## Hg7PbInGa15O32 (R3m, no. 160)
ML-DFT-HSE06 results
predicted band gap: 1.87 eV

## Ca2YNbO6 (Fm-3m)
ML-DFT-HSE06 results
predicted band gap: 4.41 eV

## Ra3Mg3Ti2O10 (P6_3/mmc, no. 194)
ML-DFT-HSE06 results
predicted band gap: 4.24 eV

## Li3InGeO5 (P1)
ML-DFT-HSE06 results
predicted band gap: 4.44 eV

## RbTlThCl6 (P-31c, no. 163)
ML-DFT-HSE06 results
predicted band gap: 5.59 eV

## Rb2WSi4O12 (P-1)
ML-DFT-HSE06 results
predicted band gap: 5.09 eV

## Ca3CoCuC3S3 (Ibam)
ML-DFT-HSE06 results
predicted band gap: 1.36 eV

## Ba3SeF3 (R-3)
ML-DFT-HSE06 results
predicted band gap: 0.86 eV